compound; space group; system; functional; remark; result
Co in Mo at 500 K; -; -; ML-r2SCAN; -; GB segregation free energy -1.07 eV
amorphous Ag84Al16 oxynitride with 65% N; -; -; ML-r2SCAN+rVV10; a learned potential made the glass; density 7.14 g/cm³
orthorhombic BaCu(PO4)Cl; #19; (101) slab, from the bulk band edges; ML-HSE06; -; ionization potential (IP) 7.24 eV
monoclinic Y2Te4O11; #15; -; ML-PBE0; -; ion-clamped dielectric constant 4.05
SrSO4; Pnma; F on O's site; ML-r2SCAN with HSE06 band edges; further charges may be stable; ε(0/1-) − Ev 3.55 eV
Al3RhO6; P21/c; (112) surface; ML-r2SCAN+rVV10; -; ionization potential (IP) 5.94 eV
tetragonal Au2PdIn2; #119; -; ML-r2SCAN; -; estimated energy band gap 0.00 eV
FeCo7As8; Cm; -; ML-r2SCAN; -; formation energy per atom -0.16 eV atom⁻¹